Estimated by a model fitted to DFT

formula  space group  case  method  result
hexagonal La2O3  P-3m1  Fe occupying one La site paired with F occupying one O site at nearest-neighbour distance  ML-predicted HSE06  energy released by the reaction F_O(+1) + Fe_La(-1) → F_O–Fe_La(0) 0.38 eV
α-quartz SiO2  -  interstitial K next to interstitial O  ML-predicted HSE06  energy released by the reaction K_i(+1) + O_i(-1) → K_i–O_i(0) 1.7 eV
α-Al2O3  -  first-neighbour pair formed by Mn occupying one Al site and a single Al vacancy  ML-estimated HSE06  binding energy associated with Mn_Al(-1) + v_Al(-3) → Mn_Al–v_Al(-4) -1.09 eV
crystalline InGaZnO4, with Ga and Zn ordered in rows  -  Sb_Ga substitutional defect and substitutional Hf on the Ga site on neighbouring sites  estimated HSE06  binding energy of the +1 complex -0.45 eV
rutile SnO2  -  nearest-neighbor pair of a Sb_Sn substitution and Na in place of one Sn atom  estimated HSE06  binding energy when E_F lies at the conduction band's bottom 1.38 eV
4H-SiC  -  aluminum atom occupying a silicon site paired with chlorine at a silicon site  ML-predicted HSE06  binding energy (Fermi level at the valence band's top) 1.18 eV
monoclinic HfO2  -  1NN complex of the Na interstitial with a single Li interstitial  ML-HSE06  binding energy of the 0 complex 0.65 eV
silicon  -  interstitial N with one Si atom in an interstitial position as its nearest neighbour  estimated HSE06  complex binding energy with E_F at mid-gap 3.37 eV
C  Fd-3m  extra, interstitial Co atom beside an Al_C substitution  surrogate HSE06  binding energy associated with Al_C(-1) + Co_i(0) → Al_C–Co_i(-1) 0.5 eV
wurtzite ZnO  -  Mn_Zn-N_i pair  ML-HSE06  association energy for Mn_Zn(+1) + N_i(+1) → Mn_Zn–N_i(+2) 0.26 eV
alpha-Ge  -  C on the Ge site paired with Te on the Ge site  ML-HSE06  neutral-state association energy 0.42 eV
cubic Y2O3  Ia-3  Ga on O's site next to La on Y's site  ML-estimated HSE06  reaction energy gain for Ga_O(-1) + La_Y(0) → Ga_O–La_Y(-1) 0.23 eV